Machine-learning estimates, not calculations

rhodium silicide (110)/copper indium diselenide (110) | estimated r2SCAN+rVV10 (remark: this method failed a lab check: work of separation) | work of separation W_sep 1.19 J/m2
β-Co(110)/MgCu2(111) | estimated r2SCAN+rVV10 | work of separation W_sep 3.16 J/m2
aluminum nitride (10-10)/SrCaSi(101) | estimated r2SCAN+rVV10 | work of separation W_sep 2.01 J/m2
Pm(0001)/YPt2(110) | estimated r2SCAN+rVV10 | work of separation W_sep 3.16 J/m2